Surrogate-model predictions

Compound  Space group  Case  Method  Remark  Result
monoclinic HfO2  -  Al_Hf-N_i complex  ML-HSE06  shallow levels aren't counted  +2/+1 thermodynamic level (from VBM) 1.72 eV
zinc-blende GaP  -  Hf substituting for Ga next to an extra, interstitial Co atom  surrogate HSE06  -  binding energy (positive if they attract) (Hf_Ga(+1) + Co_i(+1) → Hf_Ga–Co_i(+2)) -0.25 eV
cubic Y2O3  Ia-3  first-neighbour pair formed by C at an interstitial site and a single Ni interstitial  surrogate HSE06  -  binding energy (positive if they attract) (C_i(+2) + Ni_i(+2) → C_i–Ni_i(+4)) -0.05 eV
bixbyite In2O3  -  Li on In's site next to W on In's site  surrogate HSE06  shallow levels aren't counted  +2/+1 charge-state transition energy above the VBM 0.36 eV
rhombohedral LaAlO3  -  Ta interstitial in charge state +1  ML-r2SCAN  -  migration enthalpy 1.52 eV
wurtzite AlN  -  Fe-on-Al substitution as a nearest neighbour of a single N vacancy  ML-HSE06  -  binding energy (positive if they attract) (Fe_Al(0) + v_N(+2) → Fe_Al–v_N(+2)) 0.76 eV
hexagonal La2O3  P-3m1  Li at a La site paired with Ta replacing a La atom  estimated HSE06  -  fixed-charge binding energy (q = -1) 0.57 eV
zinc-blende InP  -  interstitial Ni atom as a nearest neighbour of C on the P sublattice  ML-predicted HSE06  -  binding energy (positive if they attract) (C_P(-1) + Ni_i(0) → C_P–Ni_i(-1)) 0.33 eV
diamond  -  Au_C bound to a nearest-neighbour C vacancy [-1]  ML-estimated r2SCAN  -  migration barrier 9.53 eV
rock-salt MgO  -  As on Mg's site next to Cl on O's site  surrogate HSE06  shallow levels aren't counted  ε(+4/+3) referenced to the valence band edge 1.63 eV
wurtzite GaN  -  interstitial Ta atom [+5]  ML-predicted HSE06  -  migration barrier 1.91 eV
2H-WS2  -  Cd_W-K_i pair  ML-predicted HSE06  shallow levels aren't counted  CBM-referenced depth of ε(-1/-2) 0.64 eV
monoclinic ZrO2  -  nearest-neighbour pair of the As_O substitutional defect and a single N interstitial  ML-predicted HSE06  -  binding energy for As_O(+3) + N_i(+1) → As_O–N_i(+4) 1.94 eV
orthorhombic Si2N2O  -  Mg_Si-O_N pair  estimated HSE06  shallow levels aren't counted  0/-1 level, VBM-referenced 1.13 eV
silicon  -  Cu atom at an interstitial site next to interstitial Ni  surrogate HSE06  -  binding energy of the complex formed via Cu_i(+1) + Ni_i(0) → Cu_i–Ni_i(+1) 0.12 eV
bulk 2H-MoS2  -  one Ta atom in place of a host Mo atom next to a single Ta atom replacing Mo  ML-estimated HSE06  shallow levels aren't counted  thermodynamic -1/-2 level above the valence band 0.36 eV